Machine-learning estimates, not calculations

## R32 Ni3Se2(01-12) on Pm-3m Ni3Ge(110)
ML-estimated r²SCAN+rVV10 results
interfacial work of separation: 2.42 J m-2

## Cmcm Pd3S(001) on Pnma TiB(210)
ML-estimated r²SCAN+rVV10 results
interfacial work of separation: 3.57 J m-2